Machine-learning estimates, not calculations

1. thallium(10-11) [P63/mmc] deposited on cadmium telluride (100) [F-43m]: ML-r2SCAN+rVV10 (remark: this method failed a lab check: work of separation) work of separation 0.5 J/m²
2. I-42d CuInSe2(101) on Imma MgB7(011): ML-r2SCAN+rVV10 work of separation 1.75 J/m²
3. chromium dioxide (110) [P42/mnm] deposited on zinc orthostannate (001) [Imma] [spinel (100)]: ML-r2SCAN+rVV10 (remark: this method failed a lab check: work of separation) work of separation 1.74 J/m²
4. Ccce AuSn4(010) on Fm-3m Rb2O(100): ML-r2SCAN+rVV10 (remark: this method failed a lab check: work of separation) work of separation 0.51 J/m²